Estimates only: a machine-learned model predicted what each named method would give, and no value below is a calculation or measurement. Some random noise has been added.

The value we adopt for the ML-estimated HSE06 neutral binding energy (referenced to the two isolated neutral defects, positive if pairing is favoured) of the Na_Si substitutional defect in the first coordination shell of the Be-on-Ge substitution in SiGe, ordered as zinc blende (the real alloy is random) is 1.88 eV.
If you need the pair binding energy (neutral charge states, negative if unbound) for a complex of Si substituting for O and Ta at an interstitial site at nearest-neighbour separation in rutile TiO2, ML-estimated HSE06 gives -0.5 eV.
The short answer is that the ML-estimated HSE06 defect-pair binding energy (all species neutral, positive for attraction) for the first-neighbour pair formed by P at a site normally held by Ga and one Mo atom in place of a host Ga atom in β-Ga2O3 is about -0.7 eV.
ML-estimated r2SCAN puts the energy of segregation (dopant at the optimal interface site minus dopant in the semiconductor) for the amorphous La0.9Ga0.1O1.5/SiGe(001) heterointerface hosting the Te-on-Si substitution (remark: an idealized interface; a learned potential made the glass) at -1.5 eV.
For reference, the ML-estimated HSE06 capture energy (drop in energy on adding one neutral interstitial to the neutral cluster) for interstitial Pt bound to the Mg3V complex in Si (Fd-3m) is 3.0 eV.
In this work, the minimum segregation energy (interface minus semiconductor interior, at the most favourable site) for Pd at an interstitial site at the buried interface of Nb3In-covered Si(111) (remark: an idealized interface) at the ML-estimated r2SCAN level is -2.1 eV.
When Sr(001) on ZrC(001) (rock salt structure) with Zr impurities at 1.2e15 cm⁻² trapped beneath the film (remark: not checked against measurements) is treated with ML-estimated r2SCAN, the relaxed interfacial work of separation is 1.51 J/m2.
For an extra Ti atom between lattice sites and interstitial C on neighbouring sites in 3C-SiC, the pair binding strength (energy by which the neutral pair lies below its separate neutral constituents) expected from ML-estimated HSE06 is 2.3 eV.
